Learned estimates of DFT results for real and hypothetical materials.

We ran ML-r2SCAN+rVV10 on Au3Mg2PdSi2 (space group R-3m) and found that its spectral reflectance R(λ) at 550 nm is 53 %.
When BiCaGaRu3 (space group Cmcm) is calculated with ML-r2SCAN, the spectral reflectance R(λ) at 550 nm is 54 %.
We ran ML-r2SCAN on Nb3Ta3Ti (space group P2_1/m) and found that its spectral reflectance R(λ) at 550 nm is 45 %.
When Ca2CoSi2 (space group C2/m) is calculated with ML-r2SCAN, the spectral reflectance R(λ) at 550 nm is 44 %.